According to ML-r2SCAN+rVV10 with HSE06 band edges, K(110) on SnO2(101) (rutile structure) has an electron barrier of -0.54 eV.
At the ML-r2SCAN+rVV10 level, monoclinic Bi2ScO4Cl [C2/m] shows a mean lattice thermal conductivity with one isotope of each element at 300 K by the Boltzmann equation in r2SCAN of 4.6 W/(m K).